# Neural-network predictions for real and hypothetical materials (not first-principles results)

Crystal  Space group  Method  Imaginary part of the interband dielectric function at 0.75 eV
Sc3Ti5Al13ZnRuRh  Pm  ML-r²SCAN  46.4
Ni6PdPt5  Immm  ML-r²SCAN  44.1
Ba3MgAg  Cm  ML-r²SCAN  43.2
La4Ge2C  I4/mmm  ML-r²SCAN  20.4
Y2Ti5Ga  I4mm  ML-r²SCAN  53
Ti2WSn  P4/mmm  ML-r²SCAN  28.9
Mg2PdAg5  Pbam  ML-r²SCAN  30.4
Ca4ZnIn3  P4/mmm  ML-r²SCAN  17.3